Surrogate-model predictions

## Y2BiO2(101) [I4/mmm] grown on gallium arsenide (111)B [F-43m]
ML-predicted r2SCAN+rVV10 results
remark: this method failed a lab check: work of separation
work of separation (WoS): 1.42 J/m²

## sodium(110)/rock salt-structured potassium bromide (001) interface
ML-predicted r2SCAN+rVV10 results
remark: this method failed a lab check: a work of adhesion's change between two substrates
interfacial cleavage energy: 0.16 J/m²

## aluminum(111)/Ta-terminated tantalum nitride (0001) (tungsten carbide type) interface
ML-predicted r2SCAN+rVV10 results
remark: this method has passed no lab check, and failed one on pairs that react
interfacial cleavage energy: 4.42 J/m²

## chromium monoboride (010) [Cmcm] grown on strontium pyroniobate (010) [Cmc2_1]
ML-predicted r2SCAN+rVV10 results
remark: this method failed a lab check: work of separation
work of separation (WoS): 1.74 J/m²

## lead(001)/Sr-terminated orthorhombic perovskite-structured strontium zirconate (101) interface
ML-predicted r2SCAN+rVV10 results
remark: this method failed a lab check: a work of adhesion's change between two substrates
interfacial cleavage energy: 0.6 J/m²

## niobium tetratelluride (111) [P4/mcc] grown on niobium(110) [Im-3m]
ML-predicted r2SCAN+rVV10 results
work of separation (WoS): 2.56 J/m²

## barium bromide (001) [Pnma] grown on RuGa2(001) [Fddd]
ML-predicted r2SCAN+rVV10 results
work of separation (WoS): 0.79 J/m²

## CaTi2O4(001) [Cmcm] grown on yttrium diboride (10-11) [P6/mmm]
ML-predicted r2SCAN+rVV10 results
work of separation (WoS): 1.67 J/m²

## YMg(100) [Pm-3m] grown on Zr5Si3(10-10) [P6_3/mcm]
ML-predicted r2SCAN+rVV10 results
work of separation (WoS): 2.62 J/m²

## Sc5Ge3(0001) [P6_3/mcm] grown on yttrium oxyfluoride (01-12) [R-3m]
ML-predicted r2SCAN+rVV10 results
remark: this method failed a lab check: work of separation
work of separation (WoS): 1.45 J/m²

## Al3Sc(111) on PbF2(111) (fluorite structure)
ML-predicted r2SCAN+rVV10 results
remark: this method failed a lab check: a work of adhesion's change between two substrates
interfacial cleavage energy: 1 J/m²

## P63/mmc MnAs(10-10) on Ibam SiS2(100)
ML-predicted r2SCAN+rVV10 results
remark: this method failed a lab check: work of separation
work of separation (WoS): 0.19 J/m²